Machine-learning estimates, not calculations

At the estimated r2SCAN+rVV10 level, the Pt<sub>2</sub>Ge<sub>3</sub>(001)/palladium monosilicide (011) interface shows a work of separation of 2.49 J/m². According to estimated r2SCAN+rVV10, CuAu(101)/fluorite-structured nickel disilicide (110) (remark: this method has passed no lab check, and failed one on pairs that react) has a work of separation of 2.47 J/m². At the estimated r2SCAN+rVV10 level, P6222 NbSi2(10-10) on I4/mcm Mo5Si3(100) shows a work of separation of 4.35 J/m². According to estimated r2SCAN+rVV10, chromium(110)/YB-terminated aluminium diboride-structured yttrium diboride (11−21) (remark: this method has passed no lab check, and failed one on pairs that react) has a work of separation of 4.05 J/m². At the estimated r2SCAN+rVV10 level, the lanthanum niobate (22-1)/digallium pentatelluride (100) interface shows a work of separation of 0.59 J/m². According to estimated r2SCAN+rVV10, P63/mmc Ti2AlC(0001) on P63mc BeO(10-10) (remark: this method failed a lab check: work of separation) has a work of separation of 1.8 J/m². At the estimated r2SCAN+rVV10 level, the SmRh(111)/Gd<sub>3</sub>NbO<sub>7</sub>(111) interface (remark: this method failed a lab check: work of separation) shows a work of separation of 1.91 J/m². At the estimated r2SCAN+rVV10 level, the molybdenum digermanide (001)/tantalum tetratelluride (100) interface shows a work of separation of 1.51 J/m².